* crystalline Zr3Al/amorphous HfSiO4: ML-r²SCAN (remark: a learned potential made the glass; this method failed a lab check) effective work function (EWF) 3.91 eV